Estimates from a network trained on simulations for possibly hypothetical materials

At the ML-r2SCAN+rVV10 level, a Sb(0001) (R-3m)/SrCaSi(100) (Pnma) stack (remark: this method failed a lab check) shows a W_sep of 0.83 J m⁻².
According to ML-r2SCAN, CdZnF4 [I41/a] has a static k value of 12.4.